Estimates for ideal, clean interfaces

Q: What does estimated r2SCAN+rVV10 give for Cr<sub>3</sub>Si (110) on TiSi (001)?
A: The work of separation is 4.6 J/m².

Task: estimate the estimated r2SCAN+rVV10 result for the Nb-terminated 211 MAX-structured Nb<sub>2</sub>AlC (0001)/Rh (001) interface (remark: this method has passed no lab check, and failed one on pairs that react).
Answer: work of separation 6.5 J/m²

Q: What does estimated r2SCAN+rVV10 give for SbI<sub>3</sub> (01-12) on Sb<sub>2</sub>Te<sub>2</sub>Se (0001)?
A: The work of separation is 0.2 J/m².

Q: What does estimated r2SCAN+rVV10 give for the Ta-terminated TaN (10−11) (tungsten carbide type)/Ca (001) interface (remark: this method has passed no lab check, and failed one on pairs that react)?
A: The work of separation is 2.4 J/m².

Q: What does estimated r2SCAN+rVV10 give for Rb<sub>2</sub>O (111) on In<sub>4</sub>Se<sub>3</sub> (010)?
A: The work of separation is 0.3 J/m².

Q: What does estimated r2SCAN+rVV10 give for CuInSe<sub>2</sub> (101) on CdGeAs<sub>2</sub> (101)?
A: The work of separation is 0.5 J/m².

Q: What does estimated r2SCAN+rVV10 give for Re (10-10) on NbPd<sub>3</sub> (001)?
A: The work of separation is 5.5 J/m².

Q: What does estimated r2SCAN+rVV10 give for ScPt (110) on GdNbO<sub>4</sub> (110) (remark: this method failed a lab check: work of separation)?
A: The work of separation is 1.9 J/m².